orthorhombic U2O(PO4)2 (space group Cmce, No. 64) was studied in ML-r²SCAN+U, where its ΔH_f equals -3.14 eV per atom.
Within ML-HSEsol, Mg8Hg8Cd15BeSe32 (space group P-4) is found to have a ΔH_f of -0.78 eV per atom.
Within ML-r²SCAN+rVV10, Na2UPuTe4 (space group P2/m) is found to have a ΔH_f of -1.29 eV per atom.
orthorhombic PdRuO4 (space group Cmmm, No. 65) was studied in ML-r²SCAN+rVV10, where its ΔH_f equals -0.88 eV per atom.